In0.375Al0.5Ga0.125P/AlAs on InP(110) by ML-HSE06 + spin-orbit coupling (remark: this method failed a lab check) => E_c(AlAs) - E_c(In0.375Al0.5Ga0.125P) 0.2 eV
tetragonal Mg2HfIr2In (space group P4/mmm) by ML-PBEsol => intrinsic resistivity at 300 K 13 micro-ohm cm
Sr3Al4Ga2Rh15 (space group P3), neutral Sr vacancy, Sr-rich by ML-r2SCAN => E_form 3.6 eV
cubic ScIr2In (space group Fm-3m), iridium diffusing interstitially, path: the easiest by ML-r2SCAN on a learned potential's paths => migration barrier E_m 0.6 eV
TaMn2Pd8 (space group C2/m) by ML-r2SCAN => E_form -0.4 eV/atom
monoclinic yttrium tantalate (YTaO4) (space group C2/c), tungsten at the tantalum position by ML-r2SCAN with HSE06 band edges (remark: further charges may be stable) => (0/1+) charge transition level above the VBM 3.9 eV
Ca(001)/InTaO4(010) by ML-r2SCAN+rVV10 with HSE06 band edges => n-type barrier height 1.0 eV
Ru(0001) on TiO2(110) (rutile structure) by ML-r2SCAN+rVV10 with HSE06 band edges => n-type barrier height 0.5 eV
trigonal Tl3InTe2O9 (space group P-3m1) by ML-HSE06 => predicted energy band gap 1.9 eV
tetragonal K2MgAlGe2 (space group P-4m2), (0 0 1) facet by ML-RPBE => adsorption energy of atomic oxygen at the GGA-RPBE level 0.5 eV
Sc5Si3 contact to Si(001), with segregated As by ML-r2SCAN => interfacial energy 0.5 J/m^2
RbGa2P2BrO11 (space group Immm) by ML-r2SCAN => predicted energy band gap 3.1 eV
orthorhombic magnesium orthosilicate (Mg2SiO4) (space group Pnma), aluminum at the silicon position by ML-HSE06 (remark: further charges may be stable) => (1−/0) charge transition level above the VBM 1.3 eV
cubic Cs2AgScI6 (space group Fm-3m) by ML-r2SCAN+rVV10 => compression modulus 22 GPa
interface of In0.5Ga0.5As with AlP on a (001) InP substrate by ML-HSE06 + spin-orbit coupling (remark: this method failed a lab check) => E_c(AlP) - E_c(In0.5Ga0.5As) 0.2 eV
orthorhombic K3In2S4 (space group Pnnm) by ML-HSE06 => predicted energy band gap 0.9 eV
tetragonal SrCa2AsN (space group P4/mmm), (1 1 1) facet by ML-r2SCAN+rVV10 => surface energy per unit area 1.0 J/m^2
cubic Cs2ThI6 (space group Fm-3m), (3 3 1) facet, from the bulk band edges by ML-r2SCAN+rVV10 => ionization potential 6.4 eV
tetragonal La6Mg3In4Pd7 (space group P42/mnm) by ML-r2SCAN => E_form -0.8 eV/atom
orthorhombic AgNb2O6 (space group I222) by ML-r2SCAN => effective mass of holes 4 mₑ
orthorhombic HfRu3Sn4 (space group Fmmm) by ML-r2SCAN => predicted energy band gap 0.0 eV
tetragonal HfMoN (space group P4/nmm), neutral nitrogen vacancy, N-rich by ML-r2SCAN => E_form 3.6 eV
Mn4OsN (space group P-3m1) by ML-r2SCAN => modulus of rigidity 99 GPa
Fm-3m BaO(100) on top of P63/m Si3N4(11-20) by ML-r2SCAN+rVV10 (remark: this method failed a lab check) => work of separation 2.5 J/m^2